Estimated by a model fitted to DFT

Crystal  Theory  Remark  W_sep [J/m^2]
C49 ZrSi2 (021) on cubic LaPd3 (110)  surrogate r2SCAN+rVV10  -  3.29
hexagonal TaSi2 (10-11) on orthorhombic Ca2Ge (001)  surrogate r2SCAN+rVV10  this method failed a lab check: work of separation  1.9
cubic Laves phase MgCu2 (100) on orthorhombic MoGe2 (101)  surrogate r2SCAN+rVV10  -  2.6
hexagonal Sr3GaN3 (10-11) on PuBr3-type DyCl3 (010)  surrogate r2SCAN+rVV10  -  0.5
orthorhombic Ag3Sn (100) on cubic RuAl (100)  surrogate r2SCAN+rVV10  -  3.45
rhombohedral InBO3 (10-14) on cubic RuGe (100)  surrogate r2SCAN+rVV10  -  0.88
Fm-3m Cu(110) on F-43m ZnS(110)  surrogate r2SCAN+rVV10  this method failed a lab check: work of separation  1.29
hexagonal PrBr3 (11-20) on matlockite-type BaHBr (001)  surrogate r2SCAN+rVV10  -  0.26
P-6m2 TaN(10-10) on Fd-3m LuIr2(110)  surrogate r2SCAN+rVV10  -  2.94
Fm-3m LuS(100) on Pbam Y4C5(010)  surrogate r2SCAN+rVV10  -  2.5
monoclinic NbSb2 (10-1) on monoclinic ZnSiO3 (100)  surrogate r2SCAN+rVV10  this method failed a lab check: work of separation  0.59
orthorhombic NiSi (001) on tetragonal NbAs (103)  surrogate r2SCAN+rVV10  -  2.47
cubic ScSe (100) on TiAl3-type NbGa3 (112)  surrogate r2SCAN+rVV10  -  1.48
orthorhombic Ca2Ge (001) on orthorhombic Rb2S3 (110)  surrogate r2SCAN+rVV10  -  0.98
hexagonal ScTe (10-11) on cubic Fe (100)  surrogate r2SCAN+rVV10  -  3.22
cubic LuPd (100) on cubic FeNi3 (100)  surrogate r2SCAN+rVV10  -  4.13
Ag (111)–LiCl (001) interface  surrogate r2SCAN+rVV10  this method failed a lab check: a work of adhesion's change between two substrates  0.37
hexagonal Mo2GaC (0001) on 3C-Ag (111)  surrogate r2SCAN+rVV10  -  3.22
cubic SrTl (110) on cubic SrMg (111)  surrogate r2SCAN+rVV10  -  1.14
B2 HoHg (100) on α-NdB3O6 (10-1)  surrogate r2SCAN+rVV10  this method failed a lab check: work of separation  1.79
Fm-3m Co2MnGa(110) on P42/mnm IrO2(100)  surrogate r2SCAN+rVV10  -  3.66
vacancy-ordered double perovskite Cs2ZrCl6 (100) on cubic Lu2Ti2O7 (100)  surrogate r2SCAN+rVV10  -  0.66
orthorhombic ScGe (001) on cubic V3Sb (110)  surrogate r2SCAN+rVV10  -  3.59
MgCu2-type ScNi2 (111) on orthorhombic Cu2GeTe3 (010)  surrogate r2SCAN+rVV10  -  2.37
orthorhombic Cr3C2 (001) on cubic Ir (100)  surrogate r2SCAN+rVV10  -  6.65
Pnma YScO3(001) on R-3m KLuS2(10-14)  surrogate r2SCAN+rVV10  -  1.01
cubic Laves phase YRh2 (110) on C49 ZrSi2 (010)  surrogate r2SCAN+rVV10  -  4.55
hexagonal Cr2AlC (0001) on cubic Ir (110)  surrogate r2SCAN+rVV10  -  5.84
tetragonal MoSi2 (001) on face-centered cubic Rh (100)  surrogate r2SCAN+rVV10  -  5.4
Nb (110)–PbO (001) interface  surrogate r2SCAN+rVV10  this method failed a lab check: a work of adhesion's change between two substrates  0.72
MgCu2-type YPt2 (100) on polar orthorhombic ZrO2 (110)  surrogate r2SCAN+rVV10  this method failed a lab check: work of separation  2.27
rhombohedral CuAlO2 (01-12) on cubic RuS2 (100)  surrogate r2SCAN+rVV10  -  0.94